Machine-learning estimates, not calculations

zinc-blende GaAs, Fe_Ga-Mo_Ga complex / ML-predicted HSE06 (remark: shallow levels aren't counted) / position of the 0/-1 level above the VBM 0.98 eV
zinc-blende CdTe, W_Cd-V_Cd complex / ML-estimated HSE06 (remark: shallow levels aren't counted) / ε(+2/0) measured down from the conduction band edge 1.41 eV
HfZrO4 (Pc), Ca on Hf's site next to F on O's site, an ordered alloy / ML-HSE06 (remark: shallow levels aren't counted) / -1/-3 level relative to the VBM 5.52 eV
rutile SnO2, As on Sn's site next to Y on Sn's site / ML-estimated HSE06 / association energy for As_Sn(+1) + Y_Sn(-1) → As_Sn–Y_Sn(0) 0.81 eV